Approximate values from a learned model for real and hypothetical materials.

With ML-HSE, we obtain for ordered Mn<sub>2</sub>AgTe<sub>1.6</sub>S<sub>2.4</sub> [P-6m2] a predicted band-gap energy of 0.00 eV.